Machine-learning estimates for materials that may not exist (not simulated directly):

Calculations on Bi(0001) [R-3m] grown on Li2Te(111) [Fm-3m] with ML-r2SCAN+rVV10 (remark: this method failed a lab check) yield a work of separation of 0.3 J/m². Calculations on HgAl4As4S (space group No. 160) with ML-r2SCAN (remark: without LO-TO splitting) yield a highest zone-center phonon frequency of 428 cm-1. With ML-r2SCAN, we obtain for Ta3Mo2Cr (space group Cmmm) a bulk modulus of 211 GPa. Calculations on BaSr7Bi3AsSe2 (space group No. 11) with ML-r2SCAN yield a shear modulus of 19 GPa. With ML-r2SCAN with HSE06 band edges, we obtain for Ni in contact with Ge(110) (remark: this method failed a lab check) an electron barrier of 0.6 eV. With ML-r2SCAN, we obtain for Be3Co in contact with a-ZrO2, interfacial oxygen 7 nm⁻² (remark: a learned potential made the glass; this method failed a lab check) an effective work function of 3.7 eV. With an ML model of a learned potential, we obtain for amorphous La0.44Al0.41Si0.15O1.57 a density of 4.5 g/cm³. With ML-r2SCAN+rVV10, we obtain for the Na2BeI4 (101) surface (space group No. 82) a surface energy of 0.2 J/m2. Calculations on Sr2Ru2O7 (space group No. 36) with ML-HSE06, on the structure from r2SCAN yield an electronic permittivity of 6.8. Calculations on Al5Zn2Co5Ir2 (space group P-3m1) with ML-r2SCAN yield a shear modulus of 108 GPa. Calculations on La3RhTe (space group No. 215) with ML-r2SCAN+rVV10 yield a formation energy of -1.0 eV/atom. Calculations on CsNb4Br11 (space group No. 51) with ML-r2SCAN+rVV10 yield an estimated band gap of 0.5 eV. With ML-PBEsol, we obtain for the Zr7Sc3N10 (001) surface (space group No. 72) a work function of 2.2 eV. With ML-r2SCAN, we obtain for CsZr9O6N6 (space group No. 189) a formation energy of -2.5 eV/atom. Calculations on In(001)/MoTe2 monolayer with ML-r2SCAN+rVV10 yield a unrelaxed work of separation of 0.4 J/m². Calculations on Re3Se4Cl (space group No. 2) with ML-r2SCAN+rVV10 yield a mean electron effective mass of 1.6 m_e. Calculations on the (11-20) surface of CrRuF6 (space group R-3) (from the bulk band edges) with ML-HSE06 yield an ionization energy of 8.0 eV. Calculations on the CsGa9Te10S3 (001) surface (space group No. 14) (from the bulk band edges) with ML-r2SCAN+rVV10 yield an ionization energy of 4.7 eV. With ML-HSE06+SOC, we obtain for an In0.5625Al0.3125Ga0.125As/InxAl1−xSb (x = 0.5625) heterostructure on InP(001) (remark: this method failed a lab check) an electron barrier from the first layer into the second of 0.5 eV. With ML-r2SCAN, we obtain for Mg6Al7 (space group No. 166) an estimated band gap of 0.0 eV. With ML-r2SCAN, we obtain for PrPd2Si (space group No. 62) a bulk modulus of 119 GPa. With ML-r2SCAN, we obtain for Sc2NiAuY (space group P4/mmm) a formation energy of -0.5 eV/atom. With ML-r2SCAN+rVV10, we obtain for Mo and Zr on each other's sites in ZrMo2S8 (space group P-3m1) (charge: 0) an energy to exchange two nearby atoms of 1.6 eV. With ML-r2SCAN, we obtain for the (021) surface of Zr3TiGe4O12 (space group Pm) a surface energy of 0.8 J/m2.